This document contains no calculations or measurements, only machine-learned estimates of what each named method would give. Some random noise has been added.

In this work, the defect-pair binding energy (all species neutral, positive for attraction) for 3C-SiC containing Se on the C sublattice and one Co atom in an interstitial position as nearest neighbours at the estimated HSE06 level is about 0.41 eV.
For one Mg atom in place of a host Ge atom where Ti meets Ge(001) (remark: an idealized interface), the estimated r2SCAN solute segregation energy (energy with the dopant at its preferred interface site less that with it in the semiconductor) is about -2.15 eV.
Modelling an interface holding 0.40 ML of H between Ru(0001) and rutile-type OsO2(110) (remark: not checked against measurements) with estimated r2SCAN, one finds that the impurity-modified work of separation is about 0.97 J/m².
Note that the estimated HSE06 binding energy (drop in energy from two distant neutral defects to one neutral pair) for the Se-on-Ge substitution and one Al atom in place of a host Ge atom in adjacent positions in the SiGe, ordered as zinc blende (the real alloy is random) lattice is about 1.48 eV.
For the separation energy per unit area (after relaxation, impurity kept on the side that minimizes the energy) for the Cd(0001)/M′-fergusonite-type YTaO4(-111) interface after the addition of O at 5.8 atoms per nm² (remark: this method failed a lab check: a work of adhesion's change between two substrates), the estimated r2SCAN+rVV10 value is 1.1 J/m².
Estimated r2SCAN | an interstitial Sc atom sitting between the Y3Ge5 film and the Si(111) surface (remark: an idealized interface) | interfacial segregation energy (energy at the preferred interface site, taking the semiconductor interior as zero) | -0.4 eV
According to estimated r2SCAN, the bulk-to-interface transfer energy (dopant energy at the best interface site minus that in the semiconductor) for B at an interstitial site at the boundary between Si(111) and a film of VGe2 (CrSi2 type) (remark: an idealized interface) equals -3.3 eV.
With exchange and correlation described by estimated r2SCAN, the segregation energy per dopant atom for an interstitial Hf atom at the interface between amorphous Hf0.7Al0.3O1.59N0.18 and SiGe(001) (remark: an idealized interface; a learned potential made the glass) is -5.08 eV.
The short answer is that the estimated r2SCAN relaxed separation energy per unit area for BaO-ended cubic perovskite-type BaSnO3(001) coated with Fe(110), with 3/4 ML of S at the boundary (remark: not checked against measurements) is 0.06 J/m².
For reference, the estimated HSE06 neutral-pair binding energy for a single Au atom replacing Al immediately neighbouring substitutional Mg on the Al site in zinc-blende AlAs is about 0.4 eV.
At the estimated HSE06 level, the binding energy (energy released when two neutral defects form a neutral pair) for the nearest-neighbour pair of Y occupying one Si site and one C atom in place of a host Hf atom in HfSiO4 (I41/amd) is about 3.1 eV.
Note that the estimated r2SCAN relaxed work of separation (impurity left on the energetically preferred surface) for an overlayer of Au(111) on zinc blende-type SiC(110) with 1/2 ML of Ti at the buried interface (remark: not checked against measurements) is 3.0 J/m2.
For Mg(0001)/NbC(001) (rock salt structure) with 11.8 atoms/nm² of Cr between film and substrate (remark: this method has passed no lab check, and failed one on pairs that react), the estimated r2SCAN+rVV10 separation energy per unit area (after relaxation, impurity kept on the side that minimizes the energy) is 2.5 J/m2.
For the segregation energy (best interface site versus semiconductor bulk, negative values favour pile-up) for one Pt atom in an interstitial position placed at the Er-on-Si(001) interface (remark: an idealized interface), the estimated r2SCAN value is -3.49 eV.
Going by estimated r2SCAN+rVV10, the film-substrate work of separation (including relaxation, with the impurity remaining on the surface where it is more stable) for Sb(0001)/W2C(111) (ζ-Fe2N structure) with B at a coverage of 1/3 ML between film and substrate (remark: this method has passed no lab check, and failed one on pairs that react) should be 1.8 J/m².
Estimated r2SCAN | the Sr(111)/TaN-ended ε-Fe2N-type Ta2N(-12-11) junction incorporating Si at a dose of 4.9e14 cm^-2 (remark: not checked against measurements) | relaxed work of separation (cost per unit area of detaching the film, with the impurity on the more favourable face) | 1.91 J/m2
